Estimated by a model fitted to DFT

Cmcm ScSi(111) on Pm-3m HoRh(111) was studied in estimated r2SCAN+rVV10, where its work of interfacial separation equals 3.03 J m⁻².

Within estimated r2SCAN+rVV10, ZnTe(100) with a CuAl₂(211) overlayer (remark: this method failed a lab check: work of separation) is found to have a work of interfacial separation of 0.92 J m⁻².

P2/c ScNbO4(11-1) on C2/c Y2GeO5(10-1) was studied in estimated r2SCAN+rVV10, where its work of interfacial separation equals 1.46 J m⁻².

BaS₃(100) with a CrB(010) overlayer was studied in estimated r2SCAN+rVV10 (remark: this method failed a lab check: work of separation), where its work of interfacial separation equals 2.76 J m⁻².

R-3m PtTe(0001) on I4/mmm SnF4(001) was studied in estimated r2SCAN+rVV10 (remark: this method failed a lab check: work of separation), where its work of interfacial separation equals 0.19 J m⁻².

I4/mmm Pt2Si(100) on Fm-3m NaCl(100) was studied in estimated r2SCAN+rVV10 (remark: this method failed a lab check: work of separation), where its work of interfacial separation equals 0.42 J m⁻².

P-6m2 ZrTe(11-20) on Fm-3m MgO(100) was studied in estimated r2SCAN+rVV10 (remark: this method failed a lab check: work of separation), where its work of interfacial separation equals 0.36 J m⁻².

Within estimated r2SCAN+rVV10, Si₂N₂O(110) with a NbAs₂(001) overlayer (remark: this method failed a lab check: work of separation) is found to have a work of interfacial separation of 2.36 J m⁻².

Within estimated r2SCAN+rVV10, Pm-3m YMg(110) on P6/mmm ScB2(10-11) is found to have a work of interfacial separation of 2.41 J m⁻².

the In₂O₃(011̄2) (corundum type)/Na(110) interface was studied in estimated r2SCAN+rVV10 (remark: this method failed a lab check: a work of adhesion's change between two substrates), where its work of separation (WoS) equals 1.32 J m⁻².

Within estimated r2SCAN+rVV10, Ca₂PI(0001) with an Ag(100) overlayer (remark: this method failed a lab check: work of separation) is found to have a work of interfacial separation of 0.35 J m⁻².

Within estimated r2SCAN+rVV10, SrSnO₃(101) with an orthorhombic CsPbBr₃(010) overlayer is found to have a work of interfacial separation of 1.09 J m⁻².